Surrogate-model predictions

Crystal; Functional; Remark; Work of separation [J/m²]
Zr₃Si (110) on top of Cs (110); surrogate r²SCAN+rVV10; -; 0.81
LaInO₃ (001) with a Re (0001) overlayer; surrogate r²SCAN+rVV10; this method failed a lab check: a work of adhesion's change between two substrates; 2.13
SiGe (110) on top of Sr₂B₂O₅ (100); surrogate r²SCAN+rVV10; -; 0.93
ZrSi₂ (001) on top of Ru (0001); surrogate r²SCAN+rVV10; -; 4.25
Ti₂O (0001) on top of LuMg (111); surrogate r²SCAN+rVV10; -; 3.25
LaSn₃ (111) on top of Na₂S (111); surrogate r²SCAN+rVV10; this method failed a lab check: work of separation; 0.33
Ti₂GaC (0001) on top of YRh₂ (110); surrogate r²SCAN+rVV10; -; 4.48
Ir₃Si (110) on top of BaO₂ (001); surrogate r²SCAN+rVV10; this method failed a lab check: work of separation; 2.31